Estimates for ideal, clean interfaces

Task: estimate the ML-estimated r2SCAN+rVV10 result for cubic CoSi₂(110) on top of trigonal Sb₂Te(0001).
Answer: work of separation W_sep 1.24 J/m^2

Q: What does ML-estimated r2SCAN+rVV10 give for P4/mmm TiAlN2(001) [rock salt (100)] on Fm-3m NaCl(110) (remark: this method failed a lab check: work of separation)?
A: The work of separation W_sep is 0.57 J/m^2.

Task: estimate the ML-estimated r2SCAN+rVV10 result for tetragonal NiF₂(110) on top of trigonal Te(101̄0).
Answer: work of separation W_sep 0.28 J/m^2

Q: What does ML-estimated r2SCAN+rVV10 give for orthorhombic ZrSi(111) on top of orthorhombic Pd₇Se₄(100)?
A: The work of separation W_sep is 2.81 J/m^2.

Task: estimate the ML-estimated r2SCAN+rVV10 result for fcc Pt(111) on top of orthorhombic Mo₂C(111).
Answer: work of separation W_sep 4.57 J/m^2

Q: What does ML-estimated r2SCAN+rVV10 give for WC-type ZrTe(101̄1) on top of cubic ScAl₃(111)?
A: The work of separation W_sep is 2.24 J/m^2.

Task: estimate the ML-estimated r2SCAN+rVV10 result for rhombohedral Ga₂O₃(011̄2) on top of cubic BeSe(100).
Answer: work of separation W_sep 1.96 J/m^2

Q: What does ML-estimated r2SCAN+rVV10 give for monoclinic Ga₂Se₃(010) on top of orthorhombic Sb₂S₃(101)?
A: The work of separation W_sep is 0.31 J/m^2.

Q: What does ML-estimated r2SCAN+rVV10 give for orthorhombic Sb₂S₃(100) on top of rhombohedral KPrO₂(101̄4)?
A: The work of separation W_sep is 0.43 J/m^2.

Task: estimate the ML-estimated r2SCAN+rVV10 result for hexagonal TiSe(101̄0) on top of NaCl-type ThGe(100).
Answer: work of separation W_sep 0.98 J/m^2

Q: What does ML-estimated r2SCAN+rVV10 give for P63/mmc MnSb(10-11) on C2/m Ni3Sn4(100)?
A: The work of separation W_sep is 2.47 J/m^2.

Q: What does ML-estimated r2SCAN+rVV10 give for P213 CoSi(100) on I-42d CdGeAs2(110) (remark: this method failed a lab check: work of separation)?
A: The work of separation W_sep is 1.5 J/m^2.

Q: What does ML-estimated r2SCAN+rVV10 give for D03 LaMg₃(110) on top of pyrochlore Bi₂Ir₂O₇(110)?
A: The work of separation W_sep is 4.16 J/m^2.

Q: What does ML-estimated r2SCAN+rVV10 give for tetragonal Mo₃B₂(110) on top of tetragonal SrNb₄O₆(001)?
A: The work of separation W_sep is 1.96 J/m^2.

Q: What does ML-estimated r2SCAN+rVV10 give for fcc Co(111) on top of rock-salt PaAs(100)?
A: The work of separation W_sep is 3.61 J/m^2.

Q: What does ML-estimated r2SCAN+rVV10 give for orthorhombic W₂C(010) on top of hexagonal MgTe(101̄0) (remark: this method failed a lab check: work of separation)?
A: The work of separation W_sep is 1.78 J/m^2.

Task: estimate the ML-estimated r2SCAN+rVV10 result for CsCl-type TbZn(110) on top of hexagonal Ho(0001).
Answer: work of separation W_sep 2.35 J/m^2

Task: estimate the ML-estimated r2SCAN+rVV10 result for 413 MAX phase AlTi₄N₃(0001) on top of hexagonal ZrB₂(101̄1).
Answer: work of separation W_sep 4.14 J/m^2

Task: estimate the ML-estimated r2SCAN+rVV10 result for Fm-3m Au(100) on Pnma ZrPtGe(100).
Answer: work of separation W_sep 3.57 J/m^2

Task: estimate the ML-estimated r2SCAN+rVV10 result for Pnma NiSi(011) on Pnma Ni3B(010).
Answer: work of separation W_sep 4.52 J/m^2

Task: estimate the ML-estimated r2SCAN+rVV10 result for tetragonal Ba₂ZrO₄(001) on top of orthorhombic BaCl₂(100).
Answer: work of separation W_sep 0.29 J/m^2

Task: estimate the ML-estimated r2SCAN+rVV10 result for Pm-3m TiRe(100) on Fm-3m PaN(100).
Answer: work of separation W_sep 4.35 J/m^2

Q: What does ML-estimated r2SCAN+rVV10 give for hexagonal Ru₂B₃(101̄2) on top of hexagonal BaAg₅(101̄0)?
A: The work of separation W_sep is 2.35 J/m^2.

Q: What does ML-estimated r2SCAN+rVV10 give for orthorhombic Mg₂SiO₄(101) on top of tetragonal BaHfN₂(001)?
A: The work of separation W_sep is 1.68 J/m^2.